Neural-network predictions for real and hypothetical materials (not first-principles results):

Calculations on AgZn on a β-Ga$_{2}$O$_{3}$(100) substrate with ML-r2SCAN with HSE06 band edges (remark: this method failed a lab check) yield an n-SBH of 0.36 eV. With ML-r2SCAN with HSE06 band edges, we obtain for TiNi$_{3}$ on an AlGaAs$_{2}$(001) substrate (remark: this method failed a lab check) an n-SBH of 0.91 eV. Calculations on LaIr$_{2}$ on a Si(111) substrate, with segregated Se with ML-r2SCAN with HSE06 band edges (remark: this method failed a lab check) yield an n-SBH of 0.53 eV. With ML-r2SCAN with HSE06 band edges, we obtain for ScNi on a GaN(10$\bar{1}$0) substrate (remark: this method failed a lab check) an n-SBH of 0.68 eV. Calculations on PtSn$_{4}$ on a β-Ga$_{2}$O$_{3}$($\bar{2}$01) substrate with ML-r2SCAN with HSE06 band edges (remark: this method failed a lab check) yield an n-SBH of 0.63 eV. With ML-r2SCAN with HSE06 band edges, we obtain for Sc$_{3}$RuC$_{4}$ on a CdS(0001) substrate (remark: this method failed a lab check) an n-SBH of -0.31 eV. Calculations on YSi on an AlGaN$_{2}$(0001) substrate with ML-r2SCAN with HSE06 band edges (remark: this method failed a lab check) yield an n-SBH of 0.84 eV. With ML-r2SCAN with HSE06 band edges, we obtain for Ni4B3 on ZnO(000-1) (remark: this method failed a lab check) an n-SBH of -0.19 eV. With ML-r2SCAN with HSE06 band edges, we obtain for TaPt$_{3}$ on a Si(100) substrate, with segregated In (remark: this method failed a lab check) an n-SBH of 0.62 eV. Calculations on TiNi$_{3}$ on a ZnS(001) substrate with ML-r2SCAN with HSE06 band edges (remark: this method failed a lab check) yield an n-SBH of 1.08 eV. Calculations on V$_{3}$Pt on a GaP(110) substrate with ML-r2SCAN with HSE06 band edges (remark: this method failed a lab check) yield an n-SBH of 1.16 eV. With ML-r2SCAN with HSE06 band edges, we obtain for ZrB12 on 6H-SiC(0001) (remark: this method failed a lab check) an n-SBH of 0.61 eV. Calculations on VPt3 on Ga2AsSb(110) with ML-r2SCAN with HSE06 band edges (remark: this method failed a lab check) yield an n-SBH of 0.16 eV. With ML-r2SCAN with HSE06 band edges, we obtain for ScPd$_{2}$Ga on a Si(111) substrate, with segregated La (remark: this method failed a lab check) an n-SBH of 0.38 eV. Calculations on Nb6C5 on AlSb(001) with ML-r2SCAN with HSE06 band edges (remark: this method failed a lab check) yield an n-SBH of 0.89 eV. With ML-r2SCAN with HSE06 band edges, we obtain for SrVO$_{3}$ on a Ge(111) substrate (remark: this method failed a lab check) an n-SBH of 0.41 eV. With ML-r2SCAN with HSE06 band edges, we obtain for CuS on a GaN(10$\bar{1}$0) substrate (remark: this method failed a lab check) an n-SBH of 1.32 eV. Calculations on Nb$_{3}$Ga$_{2}$ on a Si(111) substrate with ML-r2SCAN with HSE06 band edges (remark: this method failed a lab check) yield an n-SBH of 0.39 eV. Calculations on LaPb$_{3}$ on an InP(110) substrate with ML-r2SCAN with HSE06 band edges (remark: this method failed a lab check) yield an n-SBH of 0.23 eV. Calculations on Y on GaN(0001) with ML-r2SCAN with HSE06 band edges (remark: this method failed a lab check) yield an n-SBH of 1.01 eV. Calculations on ScAg$_{4}$ on a GaP(100) substrate with ML-r2SCAN with HSE06 band edges (remark: this method failed a lab check) yield an n-SBH of 0.89 eV. With ML-r2SCAN with HSE06 band edges, we obtain for Zr on a H-terminated diamond(111) substrate (remark: this method failed a lab check) an n-SBH of 4.28 eV. With ML-r2SCAN with HSE06 band edges, we obtain for LaPd$_{5}$ on an InAlP$_{2}$(001) substrate (remark: this method failed a lab check) an n-SBH of 1.15 eV. Calculations on NbPd$_{3}$ on a GaAs(100) substrate with ML-r2SCAN with HSE06 band edges (remark: this method failed a lab check) yield an n-SBH of 0.63 eV.